A fitted model's guesses for real and hypothetical materials

amorphous Zr49Hf37Sr14 oxide by ML-r2SCAN+rVV10 (remark: a learned potential made the glass) -> volumetric mass density 6.73 g/cm3
a-Si₀.₄₆Ti₀.₃₄Ga₀.₂O₀.₇₆N₀.₇₆ by ML-r2SCAN+rVV10 (remark: a learned potential made the glass) -> volumetric mass density 3.64 g/cm3
a-Bi₃₂Sb₁₄Te₅₀S₄ (at.%) by ML-r2SCAN+rVV10 (remark: a learned potential made the glass) -> volumetric mass density 6.37 g/cm3
amorphous Al32Fe31B25Hf12 by ML-DFT (r2SCAN) (remark: a learned potential made the glass) -> volumetric mass density 6.71 g/cm3
a-(B₂O₃)₀.₅₉₂(MgO)₀.₂₅(Al₂O₃)₀.₀₇₅(SiO₂)₀.₀₈₃ by ML-r2SCAN+rVV10 (remark: a learned potential made the glass) -> volumetric mass density 2.16 g/cm3
a-(ZrO₂)₀.₄₈₉(SiO₂)₀.₄(La₂O₃)₀.₁₁₁ by ML-r2SCAN+rVV10 (remark: a learned potential made the glass) -> volumetric mass density 4.61 g/cm3
a-Al₀.₃₇Hf₀.₃₆Si₀.₂₇O₀.₇₂₆N₀.₇₂₆ by ML-r2SCAN+rVV10 (remark: a learned potential made the glass) -> volumetric mass density 5.93 g/cm3
a-(La₂O₃)₀.₄₉(Al₂O₃)₀.₄₇(Ta₂O₅)₀.₀₄ by ML-r2SCAN+rVV10 (remark: a learned potential made the glass) -> volumetric mass density 5.17 g/cm3
a-(TeO₂)₀.₇₄(SiO₂)₀.₂₆ by ML-r2SCAN+rVV10 (remark: a learned potential made the glass) -> volumetric mass density 4.88 g/cm3
a-(ZrO₂)₀.₄₉(SiO₂)₀.₄₆(ZnO)₀.₀₅ by ML-r2SCAN+rVV10 (remark: a learned potential made the glass) -> volumetric mass density 3.92 g/cm3
Ca₈₃Ti₉B₈ metallic glass (at.%) by ML-DFT (r2SCAN) (remark: a learned potential made the glass) -> volumetric mass density 2.05 g/cm3
a-Zr₀.₇₇Lu₀.₂₃O₀.₅₄₇N₀.₈₉₂ by ML-r2SCAN+rVV10 (remark: a learned potential made the glass) -> volumetric mass density 6.46 g/cm3
a-Si₁₇As₂₄Se₅₉ (at.%) by ML-r2SCAN+rVV10 (remark: a learned potential made the glass) -> volumetric mass density 3.79 g/cm3
amorphous Zr95Al5 oxide by ML-r2SCAN+rVV10 (remark: a learned potential made the glass) -> volumetric mass density 5.43 g/cm3
a-(PbO)₀.₆₉(TeO₂)₀.₃₁ by ML-r2SCAN+rVV10 (remark: a learned potential made the glass) -> volumetric mass density 7.42 g/cm3
amorphous Zr58La22Bi20 oxide by ML-r2SCAN+rVV10 (remark: a learned potential made the glass) -> volumetric mass density 6.34 g/cm3